ML estimates for possibly hypothetical materials (not first-principles results).

[ML-r²SCAN, quasi-harmonic to first order] Mg4Be3Si3O13 (space group P-1): mean linear thermal expansion at 300 K by r2SCAN = 6.0 10⁻⁶/K
[ML-DFT-r2SCAN] Hf3Ag5 (space group Cmmm), (221) surface: adsorption energy of N by r2SCAN = -2.60 eV
[ML-DFT-HSE06] ZnHg4Sb2O10 (space group I4/m): electronic permittivity = 4.91
[ML-r²SCAN+rVV10 with HSE06 band edges] F-43m InSb(100) on a P6_3/mmc Al5C3N(0001) substrate: valence offset (film less substrate) = 1.47 eV
[ML-DFT-r2SCAN] Ta4NiP (space group Fmm2): bulk modulus = 243 GPa
[ML-DFT-r2SCAN] MgMnIn (110) surface (space group F-43m): work function = 4.00 eV
[ML-r²SCAN+rVV10] amorphous Si87Na13 oxide (remark: a learned potential made the glass): Young's modulus = 63 GPa
[ML-r²SCAN+rVV10] NiTe2–single-layer WSSe (Se side down) interface: unrelaxed work of separation = 0.30 J/m²